Compound  Symmetry  Case  Theory  E_vac − E_CBM [eV]
ScCuW2O8  P-1, No. 2  (2-10) surface, from the bulk band edges  ML-HSE06 hybrid DFT  4.18
YSiAs3  Pna2_1, No. 33  (110) surface, from the bulk band edges  ML-r2SCAN meta-GGA  4.63